Compound  Symmetry  Method  Universal elastic anisotropy index
Ca24La2SnTe2Au4  C2/m, #12  ML-r²SCAN  0.88
ordered In0.75Ga0.25Pt  I4/mmm, #139  ML-r²SCAN  1.12